Estimated by a model fitted to DFT

- m-HfO2, B_Hf-La_Hf complex: ML-HSE06 (remark: shallow levels aren't counted) transition level above valence band (-2/-3) 5.65 eV
- α-Al2O3 in R-3c, C_Al-Ta_Al complex: ML-estimated HSE06 (remark: shallow levels aren't counted) thermodynamic charge transition level (-1/-2) from the valence band 5.85 eV